Approximate values: calculated results with some random noise added.

Next is V_{Ti}-mediated Mg_{Ti} diffusion in Ti (P63/mmc, hcp), where approximate r2SCAN meta-GGA puts the vacancy formation energy at about 2.5 eV.
As for O-site N neighboring Zr-site Si in monoclinic ZrO2, the transition level above valence band (+2/-1) with approximate HSE06 hybrid DFT comes out at 1.9 eV.
Estimated binding energy (positive if they attract) (Fermi level at the host's own trapped hole's level) for Nb on Hf's site next to a vacancy of Hf in monoclinic HfO2 (P21/c) (remark: the host may rearrange around Nb_Hf–v_Hf(+1); Nb_Hf–v_Hf can rearrange into a lower defect; v_Hf(+1) can rearrange into a lower defect; the host may rearrange around v_Hf(+1); a lower state of v_Hf(+1) may be missing) (approximate HSE06 hybrid DFT): -0.16 eV.
The entry for Si on Al's site next to a vacancy of O in θ-Al2O3 (C2/m) (remark: Si_Al–v_O(+3) has rearranged away from the named sites) records the approximate HSE06 hybrid DFT metastable transition level below conduction band (+3/+2) as 3.12 eV.
For reference, the approximate HSE06 hybrid DFT binding energy (positive if they attract) (between neutral defects) for Sn on Si's site next to interstitial N in diamond cubic Si (Fd-3m) is about 0.52 eV.
Question: For W migration by the interstitial mechanism in SnO2 (P42/mnm, rutile, charge +6) (remark: r2SCAN's barrier changed by -0.32 eV from the smaller supercell to the larger, so it may not be converged in the cell's size; In r2SCAN another form that isn't compact lies up to 0.2 eV below the one that the barrier counts from; The lowest form's or the saddle's largest moves, in the smaller cell and then in HSE06, add up to over 0.8 Å, so HSE06's value is less sure), what is the upper bound on the migration barrier (in all three dimensions) in approximate r2SCAN meta-GGA? Answer: about 2.34 eV.
The partition energy (inside Si0.5Ge0.5 less inside Si) obtained with approximate HSE06 hybrid DFT for Na in an interfacial interstitial site of the Si0.5Ge0.5/Si(001) heterostructure (1.69×10¹⁴ atoms/cm²) (remark: the alloy is an ordered stand-in) is -0.2 eV.
Using approximate r2SCAN meta-GGA, we find that the segregation energy at the deepest site for Cd in Au at 850 K is about -0.23 eV.
Within the approximate r2SCAN meta-GGA approximation, the transition level above valence band (-1/-2) for Mg on Si's site next to interstitial O in beta-Si3N4 (P63/m) (remark: Mg_Si–O_i can rearrange into a lower defect) takes the value 1.44 eV.
If you need the energy relative to the main interface site (in place of Ga, in the eighth atomic layer of GaAs) for the Ge-for-Al or Ge-for-Ga substitution at the heterointerface of AlAs on (001)-oriented GaAs (1.56×10¹⁴ atoms/cm²), approximate r2SCAN meta-GGA gives about 0.0 eV.
With the approximate r2SCAN meta-GGA functional, the free energy of segregation to grain boundaries for the K impurity in Pt at T = 800 K works out to -0.95 eV.
What does approximate r2SCAN meta-GGA give for the binding energy (positive if they attract) (Mg_Al(-1) + H_i(-1) → Mg_Al–H_i(-2)) of Al-site Mg neighboring interstitial H in θ-Al2O3? -0.6 eV.
Density functional theory with approximate HSE06 hybrid DFT puts the transition level below conduction band (-3/-4) for O-site N neighboring a Sc-site vacancy in C-type Sc2O3 at 1.62 eV.
Evaluating the lowest energy found relative to the nearest pair (charge -1, 4.46 Å apart) for O-site F neighboring Hf-site Mg in HfO2 (Pca21) with approximate r2SCAN meta-GGA gives about 0.64 eV.
The approximate HSE06 hybrid DFT prediction for the binding energy (positive if they attract) (between neutral defects) of Zn-site Li neighboring O-site S in zincite (ZnO) (remark: a level of Li_Zn(0) may be missing; Li_Zn probably holds its hole too weakly here) is 1.0 eV.
In this work, the metastable transition level below conduction band (0/-1) for Zr-site Ge in monoclinic ZrO2 at the approximate HSE06 hybrid DFT level is about 1.49 eV.
The predicted segregation energy at the deepest site for the Sb impurity in Ag at T = 600 K, using approximate r2SCAN meta-GGA, is about -0.1 eV.
In approximate r²SCAN+rVV10 with HSE06 band edges, the valence offset (film less substrate) associated with Cmcm Ca3VN3(010) on P-3m1 HfS2(0001) is about 0.7 eV.
